Properties predicted by machine learning (not calculations):

Within ML-DFT-r2SCAN, orthorhombic InPt5Mg2 in Pbam, #55 is found to have a shear modulus of 70 GPa. O-site C in monoclinic Sc2O3 in C2/m, #12 was studied in ML-DD-RSH-CAM (remark: further charges may be stable), where its transition level above valence band (0/-1) equals 3.59 eV. Within ML-DFT-HSE06, tetragonal Ga3Ir in P4_2/n, #86 is found to have a predicted band gap of 0.00 eV. Within ML-DFT-r2SCAN, tetragonal Sc2Ba3O5Te in P4/mmm, #123 is found to have a static dielectric constant of 21.7. amorphous Zn63Ga27Ge10 oxide was studied in ML-r2SCAN+rVV10 (remark: a learned potential made the glass), where its formation energy equals -1.72 eV/atom. The (213) facet of tetragonal In2Fe4Se in I-42d, #122 was studied in ML-DFT-r2SCAN, where its surface energy equals 0.78 J/m2. cubic barium stannate (100) with a C49 zirconium disilicide (001) overlayer, coincidence cell 2 was studied in ML-r2SCAN+rVV10 (remark: this method failed a lab check), where its work of separation equals 2.13 J/m². Within ML-DFT-r2SCAN, a-HfO2 covered by BeGa (remark: a learned potential made the glass; this method failed a lab check) is found to have an effective work function of 3.58 eV. Within ML-DFT-r2SCAN, amorphous Ni59Nb15W16Si10 (remark: a learned potential made the glass) is found to have a density of 10.66 g/cm³. orthorhombic TiZnCa2O5 in Ima2, #46 was studied in ML-r2SCANh (remark: without LO-TO splitting), where its highest zone-center phonon equals 765 cm-1. The (11-22) facet of trigonal Ta6CN2 in P-31m, #162 was studied in ML-DFT-r2SCAN, where its work function equals 3.73 eV. cubic EuK2IO6 in Fm-3m, #225 was studied in ML-r2SCAN+rVV10, where its shear modulus equals 65 GPa. The (110) facet of orthorhombic Ti3IrSr in Cmcm, #63 was studied in an ML model of the study of adsorption in HSE06 (starting from r2SCAN's structures), where its adsorption energy of H by HSE06 equals -0.97 eV. Within ML-DFT-r2SCAN, orthorhombic Mn2DySi in Pnma, #62 is found to have a bulk modulus of 79 GPa. Within ML-DFT-r2SCAN, the neutral Zn vacancy in monoclinic Al3Zn2Ba2 in C2/m, #12 (μ_Zn at the Zn-rich limit) is found to have a formation energy of 0.84 eV. rhombohedral RePbAgF6 in R3, #146 was studied in ML-r2SCAN+rVV10, where its bulk modulus equals 43.1 GPa.